compound, space group, system, method, remark, result
Ac₂Se₄O₁₁, #15, -, ML-r²SCAN, -, ε_inf 3.41
"glassy B₀.₉₂N₀.₀₈:H (25 at.% H, 1.968 g/cm3)", -, -, ML-r2SCAN+rVV10, a learned potential made the glass, formation energy E_f 0.00 eV atom⁻¹
BaZrO₃ (110) (Pm3̄m)/La₂SiO₅ (010) (P2₁/c) heterointerface, -, -, ML-r2SCAN+rVV10 with HSE06 band edges, -, valence-band offset (BaZrO₃ minus La₂SiO₅) 0.13 eV
Li4H, R-3m, -, ML-r²SCAN, -, compression modulus 17.0 GPa
Mn₅Al₂Ge, #139, (100) surface, ML-RPBE, -, hydrogen adsorption energy calculated with the RPBE functional -0.62 eV
monolayer HfS2 on Td-WTe2, -, -, ML-r2SCAN+rVV10 with HSE06 band edges, this method failed a lab check, n-type barrier height 0.24 eV
interface between PdSn₄ and AlGaN₂ (0001), -, -, ML-r2SCAN with HSE06 band edges, this method failed a lab check, n-type barrier height 1.69 eV
Cu₃Mg₇, #229, (310) surface, ML-r²SCAN, -, surface formation energy 0.98 J m-2
RbAgSe₄, #19, substitutional N on the Se site (N_Se), ML-HSE, further charges may be stable, charge-state transition level (0/-) referenced to the VBM 1.14 eV
SnO₂, #152, "neutral Sn vacancy (V_Sn), Sn-rich", ML-r²SCAN, -, formation enthalpy 9.36 eV
Tb₄NdDyO₁₀, #14, -, ML-r²SCAN, -, shear modulus μ 68 GPa
LaNbO₄, #15, O vacancy (V_O), ML-r2SCAN with HSE06 band edges, further charges may be stable, charge-state transition level (+/0) referenced to the VBM 3.88 eV
HfTiCoRh, #216, -, ML-r²SCAN, -, plasma frequency 3.93 eV
MgSe, P63mc, "Mg migration by the interstitial mechanism, charge: 2, path: the easiest", ML-r2SCAN+rVV10 on a learned potential's paths, -, activation energy for migration 0.73 eV
Mg₂VCu₅Si₂, #123, -, ML-r²SCAN, -, formation enthalpy -0.11 eV atom⁻¹
GaSb₀.₇₅As₀.₂₅–ZnTe₀.₁₈₇₅Se₀.₈₁₂₅ heterointerface grown on GaAs(110), -, -, ML-HSE06 with spin–orbit coupling, this method failed a lab check, valence-band offset (GaAs₀.₂₅Sb₀.₇₅ minus ZnSe₀.₈₁₂₅Te₀.₁₈₇₅) 1.51 eV
LaY₃In₄Bi₈, #71, "neutral Bi vacancy (V_Bi), Bi-rich", ML-r2SCAN+rVV10, -, formation enthalpy 0.88 eV
interface between LaCu₂ and InGaP₂ (110), -, -, ML-r²SCAN, -, interfacial energy -1.38 J m-2
CaAu₄Cd₂, #139, -, ML-PBEsol with spin–orbit coupling, -, resistivity ρ at 300 K 13.5 μΩ cm
glassy Si₁₈.₇Ta₁₃O₆₄.₉N₃.₄, -, -, ML-r²SCAN, a learned potential made the glass, energy of formation -2.80 eV atom⁻¹
Er₄Co₂NiSi₃I, #187, (101̄0) surface, ML-GGA-PBEsol, -, surface formation energy 1.19 J m-2
La₄MnSn₈, #25, -, ML-r²SCAN, -, predicted band-gap energy 0.00 eV
K₆Hf₁₂P₁₇, #10, -, ML-r²SCAN, -, predicted band-gap energy 0.00 eV
solid solution of zirconium in aluminum at a temperature of 850 K, -, -, ML-r²SCAN, -, grain boundary segregation free energy -0.42 eV